a-Si<sub>0.48</sub>La<sub>0.3</sub>Mg<sub>0.22</sub>O<sub>0.919</sub>N<sub>0.474</sub> | ML-r2SCAN (remark: a learned potential made the glass) | form. energy -2.52 eV per atom
a-Ge<sub>11</sub>Si<sub>14</sub>Te<sub>50</sub>S<sub>25</sub> | ML-r2SCAN+D3 (remark: a learned potential made the glass) | form. energy -0.17 eV per atom
a-(SiO<sub>2</sub>)<sub>0.762</sub>(Y<sub>2</sub>O<sub>3</sub>)<sub>0.19</sub>(SrO)<sub>0.048</sub> | ML-r2SCAN (remark: a learned potential made the glass) | form. energy -3.22 eV per atom
a-Si<sub>21</sub>As<sub>23</sub>Te<sub>56</sub> | ML-r2SCAN+D3 (remark: a learned potential made the glass) | form. energy 0.06 eV per atom
a-Ge<sub>17</sub>Sb<sub>25</sub>S<sub>58</sub> | ML-r2SCAN+D3 (remark: a learned potential made the glass) | form. energy -0.21 eV per atom
a-(Al<sub>2</sub>O<sub>3</sub>)<sub>0.64</sub>(La<sub>2</sub>O<sub>3</sub>)<sub>0.27</sub>(Ta<sub>2</sub>O<sub>5</sub>)<sub>0.09</sub> | ML-r2SCAN (remark: a learned potential made the glass) | form. energy -3.30 eV per atom
a-As<sub>21</sub>Sb<sub>21</sub>Te<sub>58</sub> | ML-r2SCAN+D3 (remark: a learned potential made the glass) | form. energy 0.06 eV per atom
a-Ge<sub>20</sub>Si<sub>23</sub>P<sub>17</sub>Se<sub>40</sub> | ML-r2SCAN+D3 (remark: a learned potential made the glass) | form. energy -0.15 eV per atom
a-Si<sub>17</sub>As<sub>34</sub>Te<sub>41</sub>Se<sub>8</sub> | ML-r2SCAN+D3 (remark: a learned potential made the glass) | form. energy 0.04 eV per atom
a-Ga<sub>8</sub>Sb<sub>7</sub>Te<sub>59</sub>Se<sub>26</sub> | ML-r2SCAN+D3 (remark: a learned potential made the glass) | form. energy -0.05 eV per atom
amorphous Ge22Si16S62 | ML-r2SCAN+D3 (remark: a learned potential made the glass) | form. energy -0.43 eV per atom
a-Ta<sub>0.6</sub>Si<sub>0.4</sub>O<sub>1.561</sub>N<sub>0.493</sub> | ML-r2SCAN (remark: a learned potential made the glass) | form. energy -2.39 eV per atom
amorphous La55Si45 oxynitride with 40% N | ML-r2SCAN (remark: a learned potential made the glass) | form. energy -2.58 eV per atom
Ga<sub>81</sub>Sb<sub>19</sub> amorphous alloy | ML-r2SCAN+D3 (remark: a learned potential made the glass) | form. energy -0.35 eV per atom
a-Si<sub>11</sub>As<sub>12</sub>Se<sub>77</sub> | ML-r2SCAN+D3 (remark: a learned potential made the glass) | form. energy -0.10 eV per atom
amorphous Sc59La24Y8Si9 oxide | ML-r2SCAN (remark: a learned potential made the glass) | form. energy -3.47 eV per atom
a-Sb<sub>16</sub>Se<sub>19</sub>S<sub>65</sub> | ML-r2SCAN+D3 (remark: a learned potential made the glass) | form. energy 0.01 eV per atom
a-Si<sub>0.61</sub>Al<sub>0.29</sub>Sc<sub>0.1</sub>O<sub>0.902</sub>N<sub>0.602</sub> | ML-r2SCAN (remark: a learned potential made the glass) | form. energy -2.23 eV per atom
a-Si<sub>13</sub>As<sub>87</sub> | ML-r2SCAN+D3 (remark: a learned potential made the glass) | form. energy -0.04 eV per atom
a-Ga<sub>14</sub>Si<sub>16</sub>Te<sub>47</sub>Se<sub>23</sub> | ML-r2SCAN+D3 (remark: a learned potential made the glass) | form. energy -0.18 eV per atom
amorphous Si58Sr25Ti17 oxynitride with 18% N | ML-r2SCAN (remark: a learned potential made the glass) | form. energy -2.72 eV per atom
a-Ge<sub>23</sub>Si<sub>16</sub>S<sub>61</sub> | ML-r2SCAN+D3 (remark: a learned potential made the glass) | form. energy -0.42 eV per atom
amorphous S76Y13Ta11 oxide | ML-r2SCAN (remark: a learned potential made the glass) | form. energy -2.37 eV per atom
a-Sr<sub>0.59</sub>Si<sub>0.35</sub>La<sub>0.06</sub>O<sub>0.953</sub>N<sub>0.285</sub> | ML-r2SCAN (remark: a learned potential made the glass) | form. energy -2.67 eV per atom
amorphous Si88Ti8Ta4 oxynitride with 6% N | ML-r2SCAN (remark: a learned potential made the glass) | form. energy -2.79 eV per atom
a-(Al<sub>2</sub>O<sub>3</sub>)<sub>0.444</sub>(SiO<sub>2</sub>)<sub>0.413</sub>(Sc<sub>2</sub>O<sub>3</sub>)<sub>0.143</sub> | ML-r2SCAN (remark: a learned potential made the glass) | form. energy -3.17 eV per atom
a-Ga<sub>10</sub>Ge<sub>7</sub>As<sub>26</sub>Se<sub>42</sub>S<sub>15</sub> | ML-r2SCAN+D3 (remark: a learned potential made the glass) | form. energy -0.20 eV per atom
amorphous Ge37Ga9S54 | ML-r2SCAN+D3 (remark: a learned potential made the glass) | form. energy -0.30 eV per atom
a-As<sub>6</sub>Sb<sub>4</sub>Te<sub>83</sub>S<sub>7</sub> | ML-r2SCAN+D3 (remark: a learned potential made the glass) | form. energy 0.09 eV per atom
a-Si<sub>46</sub>S<sub>54</sub> | ML-r2SCAN+D3 (remark: a learned potential made the glass) | form. energy -0.45 eV per atom
a-Al<sub>0.51</sub>Si<sub>0.49</sub>O<sub>1.248</sub>N<sub>0.332</sub> | ML-r2SCAN (remark: a learned potential made the glass) | form. energy -2.56 eV per atom
a-(Ta<sub>2</sub>O<sub>5</sub>)<sub>0.268</sub>(Y<sub>2</sub>O<sub>3</sub>)<sub>0.259</sub>(La<sub>2</sub>O<sub>3</sub>)<sub>0.259</sub>(SiO<sub>2</sub>)<sub>0.214</sub> | ML-r2SCAN (remark: a learned potential made the glass) | form. energy -3.41 eV per atom